# ML estimates for possibly hypothetical materials

ML-evGW0 run on AlGa2Rb3Te6 (Imm2) finished: estimated band gap = 2.6 eV